ZnMgS$_2$ (P$\bar{4}$m2, tetragonal), native Mg interstitial, in the growth environment that most promotes this defect
functional: ML-r²SCAN+rVV10 with HSE06 band edges
remark: further charges may be stable
formation energy with Fermi level in mid gap: 1.63 eV